Estimated by a model fitted to DFT

Within ML-estimated HSE, a barium–oxygen defect pair (Ba_Hf–O_Hf) in monoclinic HfO₂ (space group P2₁/c) (remark: shallow levels aren't counted) is found to have a (5-/4-) CTL above the VBM of 4.83 eV.

Within ML-HSE, Al on Zn's site next to C on Se's site in zinc-blende ZnSe (space group F-43m) (remark: shallow levels aren't counted) is found to have an acceptor ionization energy (-/0) of 0.58 eV.

Within ML-HSE, a lanthanum–tin defect pair (La_Ga–Sn_Ga) in GaN is found to have a binding energy of the complex for La_Ga[0] + Sn_Ga[+] -> (La_Ga–Sn_Ga)[+] (positive = bound) of 0 eV.

A zinc–fluorine defect pair (Zn_C–Fᵢ) in C (space group Fd3̄m) was studied in ML-HSE (remark: shallow levels aren't counted), where its (2-/-) CTL above the VBM equals 3.51 eV.

Within ML-HSE, Br on As's site next to Sn on Ga's site in zinc-blende GaAs (remark: shallow levels aren't counted) is found to have a (+/3+) CTL above the VBM of 0.48 eV.

A nickel–zirconium defect pair (Ni_Ge–Zr_Ge) in α-quartz GeO₂ was studied in estimated HSE, where its binding energy of the complex for Ni_Ge[0] + Zr_Ge[0] -> (Ni_Ge–Zr_Ge)[0] (positive = bound) equals 0.31 eV.

A molybdenum–scandium defect pair (Mo_Al–Sc_Al) in AlN was studied in ML-HSE, where its binding energy of the complex for Mo_Al[-] + Sc_Al[0] -> (Mo_Al–Sc_Al)[-] (positive = bound) equals 0.34 eV.

Within surrogate HSE, interstitial tungsten (Wᵢ) diffusion in zinc-blende SZn (charge state +3) is found to have a migration barrier of 1.38 eV.

A molybdenum–beryllium defect pair (Mo_Zr–Beᵢ) in baddeleyite (O₂Zr) was studied in ML-HSE, where its binding energy of the complex for E_F at the CBM (positive = bound) equals 0.55 eV.

An oxygen–zinc defect pair (O_Zr–Zn_Zr) in HfO₄Zr (space group Pc) (atomically ordered alloy) was studied in estimated HSE (remark: shallow levels aren't counted), where its (0/+) CTL above the VBM equals 1.05 eV.

A calcium–copper defect pair (Ca_Ga–Cu_Ga) in monoclinic Ga₂O₃ was studied in estimated HSE (remark: shallow levels aren't counted), where its (0/+) CTL above the VBM equals 0.59 eV.

Within ML-predicted HSE, Ti on C's site next to interstitial Be in 4H-SiC (space group P63mc) is found to have a binding energy of the complex for E_F at midgap (positive = bound) of 1.06 eV.

Within surrogate HSE, an arsenic–oxygen defect pair (As_Mo–O_S) in molybdenite (MoS₂) (space group P6₃/mmc) (remark: shallow levels aren't counted) is found to have an acceptor ionization energy (-/0) of 0.23 eV.

A magnesium–cobalt defect pair (Mg_In–Coᵢ) in InP was studied in ML-predicted HSE, where its binding energy of the complex for neutral pair from neutral constituents (positive = bound) equals 1.87 eV.

A germanium–hydrogen defect pair (Ge_Sn–Hᵢ) in romarchite (OSn) was studied in ML-predicted HSE, where its binding energy of the complex for E_F at midgap (positive = bound) equals 0.2 eV.

Within surrogate r²SCAN, interstitial fluorine (Fᵢ) diffusion in CdTe (charge state -1) is found to have a migration barrier of 0.93 eV.

A sodium–vacancy defect pair (Na_W–V_W) in tungstenite (S₂W) (space group P6₃/mmc) was studied in ML-estimated HSE (remark: shallow levels aren't counted), where its (3-/2-) CTL below the CBM equals 0.29 eV.

Interstitial cobalt (Coᵢ) diffusion in MgO (charge state +3) was studied in estimated r²SCAN, where its migration barrier equals 0.84 eV.

Within ML-HSE, I on O's site next to Mg on Ga's site in InGaZnO4 (space group P2/m) (an ordered alloy) is found to have a binding energy of the complex for I_O[2+] + Mg_Ga[0] -> (I_O–Mg_Ga)[2+] (positive = bound) of 1.58 eV.

Zn on Si's site next to interstitial N in diamond cubic Si (space group Fd-3m) was studied in ML-estimated HSE, where its binding energy of the complex for Zn_Si[-] + Nᵢ[0] -> (Zn_Si–Nᵢ)[-] (positive = bound) equals 1.57 eV.

Within ML-HSE, a phosphorus–copper defect pair (P_O–Cuᵢ) in quartz (O₂Si) (space group P3₂21) is found to have a binding energy of the complex for E_F at the VBM (positive = bound) of -1.98 eV.

Within estimated HSE, a germanium–hafnium defect pair (Ge_Zr–Hf_Zr) in zircon (O₄SiZr) is found to have a binding energy of the complex for Ge_Zr[+] + Hf_Zr[0] -> (Ge_Zr–Hf_Zr)[+] (positive = bound) of 0 eV.

An arsenic–tellurium defect pair (As_Ge–Te_Ge) in Ge was studied in ML-predicted HSE (remark: shallow levels aren't counted), where its (2+/3+) CTL above the VBM equals 0.14 eV.

Within ML-predicted HSE, an yttrium–vacancy defect pair (Y_Sc–V_O) in bixbyite O₃Sc₂ is found to have a binding energy of the complex for neutral pair from neutral constituents (positive = bound) of 0.1 eV.

Within ML-HSE, Be on Si's site next to Y on Hf's site in HfSiO4 (space group I41/amd) (remark: shallow levels aren't counted) is found to have an acceptor ionization energy (-/0) of 1.05 eV.

Within ML-HSE, a calcium–oxygen defect pair (Ca_B–O_N) in c-BN (remark: shallow levels aren't counted) is found to have an acceptor ionization energy (-/0) of 5.62 eV.

Li on In's site next to Mo on In's site in CuAu-I ordered InGaAs2 (space group P-4m2) (an ordered alloy) was studied in surrogate HSE, where its binding energy of the complex for Li_In[2-] + Mo_In[+] -> (Li_In–Mo_In)[-] (positive = bound) equals 0.54 eV.

Within surrogate HSE, a carbon–iron defect pair (C_O–Fe_Ti) in rutile (O₂Ti) is found to have a binding energy of the complex for C_O[6+] + Fe_Ti[+] -> (C_O–Fe_Ti)[7+] (positive = bound) of 0.03 eV.

An iron–hydrogen defect pair (Feᵢ–Hᵢ) in bixbyite In₂O₃ (space group Ia3̄) was studied in ML-estimated HSE (remark: shallow levels aren't counted), where its (2+/3+) CTL above the VBM equals 1.58 eV.

Within estimated HSE, a nickel–yttrium defect pair (Ni_Al–Y_Al) in alpha-Al₂O₃ (space group R3̄c) is found to have a binding energy of the complex for Ni_Al[+] + Y_Al[+] -> (Ni_Al–Y_Al)[2+] (positive = bound) of 0.26 eV.

A calcium–fluorine defect pair (Ca_Zn–Fᵢ) in OZn was studied in ML-HSE, where its binding energy of the complex for neutral pair from neutral constituents (positive = bound) equals 0.59 eV.

Interstitial sulfur (Sᵢ) diffusion in cuprite Cu₂O (charge state +2) was studied in ML-predicted r²SCAN, where its migration barrier equals 0.79 eV.